Machine-learning estimates, not calculations

formula; functional; remark; work of separation [J/m²]
film of cubic YPt3(111) on cubic NiSi2(111); ML-estimated r²SCAN+rVV10; -; 3.15
film of cubic NiSi2(110) on monoclinic InTaO4(110); ML-estimated r²SCAN+rVV10; this method failed a lab check: work of separation; 1.37
film of orthorhombic NiSi(001) on rhombohedral Ba2BiSbO6(11-20); ML-estimated r²SCAN+rVV10; this method failed a lab check: work of separation; 2.25
Pm-3m TiIr3(110) on Fm-3m Co2FeAl(110); ML-estimated r²SCAN+rVV10; -; 5.05